Estimates, from a fitted model

For each compound: ML-estimated band gap energy [eV]; ML-estimated coefficient of thermal conductivity [W/(m K)]; ML-estimated enthalpy of formation [eV/atom]; ML-estimated polycrystalline Young's modulus [GPa]
BaMgGaAsO6 is 4.5 2.56 -2.5 127
CdAg2(TmS3)2 is 2.2 1.06 -1.3 62
EuTaO4 is 4.4 4.46 -3.4 195
Mn0.14SePb0.86 is 0.49 0.82 -0.53 57
Pt0.97S1.95O0.05 is 0.9 52 -0.36 87
KYCu2S3 is 2.2 1.44 -1.3 73
CsCeS3 is 2.3 1.25 -1.8 48.0
HgH is 2.4 9.6 0.18 21.3
Zn3Sb10Se18 is 1.1 0.81 -0.35 39.9
Cs2PdSe2O8 is 2.4 1.69 -1.2 25.2
Tl0.12Te0.88 [Pm-3m, no. 221] is 0.46 5.5 -0.05 34.1
Zn(ClO3)2 is 6.9 1.63 -0.42 32.7
GdMnAsOsO3 is 1.9 2.31 -2.0 120
Ho1.9Gd0.1O3 is 5.5 5.8 -3.9 176
Na4Fe(GeSe3)2 [C2, no. 5] is 1.7 0.96 -0.9 36.5
ScGeSbS4 is 1.6 1.26 -1.0 53
TbBrO [P4/nmm, no. 129] is 5.3 3.08 -3.3 70
Na4Er3NiP5S20 is 2.1 1.21 -1.1 41.0
CrFe3S2O9 is 2.4 2.52 -1.6 88
Ba3Sm0.9Yb0.1RhO6 is 2.1 1.18 -2.8 127
MnPdO [Pbcn, no. 60] is 1.4 7.8 -1.3 115
Ga0.2In0.8As0.28Sb0.72 is 0.25 3.84 -0.19 63
Mg0.44Ca0.56SiN2 is 4.9 8.6 -1.4 236
VI2O is 1.2 1.42 -1.3 33.5